Surrogate-model predictions

Pm-3m ErMg(100) grown on Ia-3 Ho2O3(100) | surrogate r2SCAN+rVV10 (remark: this method failed a lab check: work of separation) | interfacial work of separation 2.62 J m⁻²
I4/mcm Ta2Ni(101) grown on Fm-3m Al(100) | surrogate r2SCAN+rVV10 | interfacial work of separation 4.26 J m⁻²
Os(0001) on SrMoO3(110) (cubic perovskite structure) | surrogate r2SCAN+rVV10 (remark: this method has passed no lab check, and failed one on pairs that react) | interfacial work of separation 2.32 J m⁻²
Fm-3m HfN(100) grown on I4/mmm Ba2SnO4(001) | surrogate r2SCAN+rVV10 (remark: this method failed a lab check: work of separation) | interfacial work of separation 1.01 J m⁻²
P63/mmc Mg(0001) on P21212 Pd7Se4(110) | surrogate r2SCAN+rVV10 | interfacial work of separation 2.53 J m⁻²
P6/mmm CoSn(10-10) grown on C2/m PaOBr3(10-1) | surrogate r2SCAN+rVV10 (remark: this method failed a lab check: work of separation) | interfacial work of separation 0.66 J m⁻²
Fm-3m Co(111) grown on R-3m PdCoO2(01-15) | surrogate r2SCAN+rVV10 | interfacial work of separation 2.38 J m⁻²
P4/mmm TiAl(101) on Pnnm Bi2O2S(110) | surrogate r2SCAN+rVV10 (remark: this method failed a lab check: work of separation) | interfacial work of separation 2.25 J m⁻²
F-43m GaAs(100) on Fm-3m CaSe(100) | surrogate r2SCAN+rVV10 | interfacial work of separation 0.74 J m⁻²
Pm-3m Ti3AlN(110) grown on Pm-3m TmAu(110) | surrogate r2SCAN+rVV10 | interfacial work of separation 3.14 J m⁻²
R-3m Ti8C5(01-12) grown on Fm-3m Pt(100) | surrogate r2SCAN+rVV10 | interfacial work of separation 4.85 J m⁻²
Pm-3m TiTc(111) grown on Fm-3m Ir(111) | surrogate r2SCAN+rVV10 | interfacial work of separation 5.13 J m⁻²
Pm-3n V3Sb(110) grown on P41212 SiO2(100) | surrogate r2SCAN+rVV10 (remark: this method failed a lab check: work of separation) | interfacial work of separation 3.56 J m⁻²
Ca(111)–LaB6(111) (calcium hexaboride structure) interface | surrogate r2SCAN+rVV10 (remark: this method has passed no lab check, and failed one on pairs that react) | interfacial work of separation 1.63 J m⁻²
I4/mmm TiAl3(101) grown on Pm-3m Ca3PN(100) | surrogate r2SCAN+rVV10 (remark: this method failed a lab check: work of separation) | interfacial work of separation 2.05 J m⁻²
Cd(0001)–IrO2(110) (rutile structure) interface | surrogate r2SCAN+rVV10 (remark: this method has passed no lab check, and failed one on pairs that react) | interfacial work of separation 1.8 J m⁻²
I-42m Cu2HgGeS4(110) grown on Fd-3m Si(100) | surrogate r2SCAN+rVV10 | interfacial work of separation 1.53 J m⁻²
Pnnm InS(010) grown on I41/amd Mg2NF(101) | surrogate r2SCAN+rVV10 | interfacial work of separation 0.79 J m⁻²
P21/m HfSe3(10-1) grown on Fm-3m Cs2ZrCl6(110) | surrogate r2SCAN+rVV10 | interfacial work of separation 0.25 J m⁻²
Im-3m Mo(110) grown on P-4m2 CdZnTe2(100) [zincblende (110)] | surrogate r2SCAN+rVV10 (remark: this method failed a lab check: work of separation) | interfacial work of separation 2.02 J m⁻²
Fm-3m TiN(100) grown on Cmcm TaB(111) | surrogate r2SCAN+rVV10 | interfacial work of separation 2.25 J m⁻²
R-3m PtCoO2(01-12) grown on Pm-3m TmAu(110) | surrogate r2SCAN+rVV10 | interfacial work of separation 3.32 J m⁻²
P212121 GeF2(100) grown on I-42d AgAlS2(110) | surrogate r2SCAN+rVV10 | interfacial work of separation 0.41 J m⁻²
R-3m HgIn(01-12) grown on Pnnm InS(010) | surrogate r2SCAN+rVV10 (remark: this method failed a lab check: work of separation) | interfacial work of separation 0.68 J m⁻²
Pnma Ni2Ge(101) grown on P21/m Ir4Si5(001) | surrogate r2SCAN+rVV10 | interfacial work of separation 3.62 J m⁻²
P-6m2 TaN(10-10) grown on P-3m1 Ba3MgNb2O9(10-12) | surrogate r2SCAN+rVV10 (remark: this method failed a lab check: work of separation) | interfacial work of separation 1.26 J m⁻²
Fm-3m MnS(100) grown on P42/mnm ZnF2(100) | surrogate r2SCAN+rVV10 | interfacial work of separation 0.75 J m⁻²
Pm-3m NdB6(111) grown on C2/m TaSb2(001) | surrogate r2SCAN+rVV10 | interfacial work of separation 2.22 J m⁻²
P42/mnm MoO2(100) grown on Pnma NiGe(001) | surrogate r2SCAN+rVV10 | interfacial work of separation 1.04 J m⁻²
Au(001)–BaF2(111) (fluorite structure) interface | surrogate r2SCAN+rVV10 (remark: this method failed a lab check: a work of adhesion's change between two substrates) | interfacial work of separation 0.49 J m⁻²
P4/nmm TmOI(001) grown on P4/nmm WO3(001) | surrogate r2SCAN+rVV10 | interfacial work of separation 0.2 J m⁻²
Ibam V6Si5(011) grown on Fd-3m YIr2(110) | surrogate r2SCAN+rVV10 | interfacial work of separation 4.31 J m⁻²